These calculated values have been blurred a little, so none is exact

| Compound | Symmetry | System | Method | Remark | Result |
|---|---|---|---|---|---|
| wurtzite GaN | P63mc | one Fe atom in place of a host Ga atom with the Be interstitial as its nearest neighbour | approximate HSE06 | - | equilibrium binding energy at the conduction band's bottom 1.64 eV |
| monoclinic HfO2 | P21/c | nearest-neighbor pair of La in place of one Hf atom and Ba at a Hf site | approximate HSE06 | the host may rearrange around Ba_Hf–La_Hf(0); the host may rearrange around Ba_Hf(0) | E_B (neutral) 0.64 eV |
| monoclinic ZrO2 | - | Sc_Zr substitutional defect and Ca substituting for Zr side by side | approximate HSE06 | the host may rearrange around Ca_Zr–Sc_Zr(0); the host may rearrange around Ca_Zr(0) | charge-conserving binding energy for Ca_Zr(0) + Sc_Zr(0) → Ca_Zr–Sc_Zr(0) 0.82 eV |
| β-Ga2O3 | - | S on O's site next to interstitial O | approximate HSE06 | - | energy gain upon S_O(0) + O_i(0) → S_O–O_i(0) 1.47 eV |